## Fr8K4As3O15 in No. 2
ML-r²SCAN results
electron effective mass: 9 electron masses

## Rb4HBr2Cl in No. 10
ML-r2SCAN+rVV10 results
electron effective mass: 0.7 electron masses

## Cs4YbI6 in R-3c
ML-r2SCAN+rVV10 results
electron effective mass: 0.4 electron masses

## CoP4O12 in No. 2
ML-r2SCAN+U results
electron effective mass: 18 electron masses

## Ba2Ta6O15(TeO3)2 in C2/m
ML-r²SCAN results
electron effective mass: 1.2 electron masses

## Li2Se2O7 in No. 62
ML-r2SCAN, without spin-orbit coupling, over all directions results
electron effective mass: 0.7 electron masses

## CaNb2Al2O9 in P21
ML-r²SCAN results
electron effective mass: 2.7 electron masses

## scheelite-type sodium yttrium molybdate in No. 82
ML-r2SCAN+rVV10 results
electron effective mass: 2.2 electron masses

## BaTlMoF6 in P-3
ML-r2SCAN+U results
electron effective mass: 0.8 electron masses

## Gd12MgTlIO21 in No. 150
ML-r²SCAN results
electron effective mass: 1.1 electron masses

## Mn4Se3S in No. 25
ML-r2SCAN+rVV10 results
electron effective mass: 1.4 electron masses

## Rb3MnMg3S8 in No. 166
ML-r²SCAN results
electron effective mass: 1.0 electron masses

## V9Sb7O32 in No. 2
ML-r2SCAN+U results
electron effective mass: 8 electron masses

## Na2Al2SnS6 in C2/m
ML-r²SCAN results
electron effective mass: 0.9 electron masses

## Cs3DyHf2C3S12 in No. 14, carriers: electrons
ML-HSE06 with spin-orbit coupling where it matters, over all directions results
electron effective mass: 1.8 electron masses

## Na2AlWO5F in Imma
ML-r²SCAN results
electron effective mass: 2.2 electron masses

## C11H16ClNO2 in No. 2
ML-r2SCAN+rVV10 results
electron effective mass: 7 electron masses

## GaIrSe3 in No. 4
ML-r²SCAN results
electron effective mass: 0.7 electron masses

## NbBi3Te3O16 in Cmcm, carriers: electrons
ML-HSE06 without spin-orbit coupling, over all directions results
electron effective mass: 0.7 electron masses

## Ba2Hf3S8 in No. 12
ML-r2SCAN+rVV10 results
electron effective mass: 0.9 electron masses

## Ca4P3SN7 in No. 141
ML-r²SCAN results
electron effective mass: 1.0 electron masses

## RbTaOI2F2 in C2
ML-r2SCAN+rVV10 results
electron effective mass: 2.5 electron masses

## Rb2SrMgBi2 in No. 26
ML-r2SCAN+rVV10 results
electron effective mass: 0.11 electron masses

## Ba3CaNp2O9 in No. 12
ML-r²SCAN results
electron effective mass: 20 electron masses